ML estimates for known or invented materials (not calculations)

We ran ML-r2SCAN with HSE06 band edges on a film of HfAl₃ on 6H-SiC(0001̄) (remark: this method failed a lab check) and found that its φBn is 2.10 eV. We ran ML-r²SCAN on RaCaO₂ (radium calcium oxide) in Pnma (at T = 300 K) and found that its monoisotopic lattice thermal conductivity is 2.98 W/mK. When YNi4Au in F-43m is calculated with ML-r²SCAN, the bulk elastic modulus is 160 GPa. When Ni on Al's site in RbAl7Hg2Te4Se9 in P3121 is calculated with an ML model of the study of a defect (r2SCAN+rVV10, against HSE06's band edges) (remark: further charges may be stable), the formation energy of the defect with the Fermi level at mid-gap, under growth conditions that favour it is 1.10 eV. We ran ML-r²SCAN on the Hf-In-Ru-Pt compound Hf₂In₅Ru₇Pt in P4/mmm and found that its bulk elastic modulus is 198 GPa. When the In₀.₅Al₀.₁₈₇₅Ga₀.₃₁₂₅As–CdS₀.₈₇₅Se₀.₁₂₅ heterointerface (substrate: InP(001)) is calculated with ML-HSE06 with spin–orbit coupling (remark: this method failed a lab check), the electron barrier from the first layer into the second layer is -0.15 eV. When the Ni-Sr-Al compound Ni₅SrAl₄ in P4/mmm is calculated with ML-r²SCAN, the bare plasma frequency ωpl is 5.23 eV. When C on Se's site in Ag16HgZn7Si8Se32 in I-4 (in the growth that favours it most) is calculated with ML-r2SCAN with HSE06 band edges (remark: further charges may be stable), the defect formation energy at mid-gap is 3.73 eV. We ran ML-r2SCAN+rVV10 on amorphous Si68Mg22B10 oxynitride with 5% N (remark: a learned potential made the glass) and found that its formation energy per atom is -2.81 eV/atom. We ran an ML model of the study of a defect (r2SCAN, against HSE06's band edges, with one trapped carrier's self-interaction removed) on a Zr-for-Sc substitution (Zr_Sc) in ScVO₄ (scandium vanadium oxide) in I4₁/amd (remark: further charges may be stable) and found that its formation energy of the defect with the Fermi level at mid-gap, under growth conditions that favour it is -0.94 eV. We ran ML-r2SCAN+rVV10 on R-3m Bi2Se3(0001) on R-3c NaNO3(11-20) (remark: this method failed a lab check) and found that its ideal work of separation is 0.17 J m-2. We ran ML-r²SCAN on a film of Ni₂In₃ on ZnO(101̄0) and found that its interface energy per unit area is 1.12 J m-2. When K₆Si₂O₇ in P2₁/c is calculated with ML-r²SCAN, the optical dielectric constant calculated with r2SCAN is 2.41. We ran ML-r²SCAN on LiHf₂O₂ (lithium hafnium oxide) in P2₁/c (remark: without LO-TO splitting) and found that its ω_max(Γ) is 606 cm-1. We ran ML-r²SCAN on TlSO4F in P-1 and found that its me* is 0.67 m_0. We ran ML-RPBE on the (111) face of CaRu₂B₂ (calcium ruthenium boride) in Fddd and found that its energy of sulfur adsorption with the revised Perdew–Burke–Ernzerhof (RPBE) functional is -2.31 eV.